## GeTcO3 in R-3, B on Ge's site
ML-hybrid DFT (HSE06) results
remark: further charges may be stable
(0/-1) level relative to the valence band maximum: 1.28 eV

## interface between crystalline TaVN2 and a-ZrO2, with 7 O/nm² at the interface
ML-DFT (r2SCAN) results
remark: a learned potential made the glass
rigid work of separation: 4.10 J m-2

## PdF2-type magnesium fluoride, substitutional S impurity at the F site
an ML model of the study of a defect (r2SCAN, against HSE06's band edges) results
remark: further charges may be stable
E_f(defect) at EF = (EV + EC)/2 for the most favorable chemical potentials: 3.91 eV

## In0.5Al0.1875Ga0.3125As/In0.25Al0.75Sb on GaAs(110)
ML-HSE06+SOC results
remark: this method failed a lab check
valence band lineup (In0.5Al0.1875Ga0.3125As measured from In0.25Al0.75Sb): -0.86 eV

## LiSr2Be8AlAs8 in P312
ML-hybrid DFT (HSE06) results
predicted VBM–CBM gap: 1.05 eV

## Cs6Zn9Bi2S15 in Ibam
ML-DFT (r2SCAN) results
predicted VBM–CBM gap: 2.41 eV

## amorphous Si0.44La0.39Sr0.17O1.635
ML-r2SCAN+rVV10 results
remark: a learned potential made the glass
per-atom formation energy: -3.41 eV atom⁻¹

## Mg3Ni2Si3 in Cmcm
ML-PBEsol+SOC results
electron-phonon resistivity at 300 K: 16.9 uOhm cm

## InP/GaSb0.625P0.375 heterostructure, strained to GaAs (001)
ML-HSE06+SOC results
remark: this method failed a lab check
valence band lineup (InP measured from GaP0.375Sb0.625): -0.92 eV

## Mg3Ag4Al2 in C2/m
ML-DFT (r2SCAN) results
K0: 76 GPa

## a-LaPO4 on GaN
ML-r2SCAN with hybrid band edges results
remark: a learned potential made the glass; this method failed a lab check
electron barrier height: 3.39 eV

## RhInSn in F-43m
ML-DFT (r2SCAN) results
K0: 112 GPa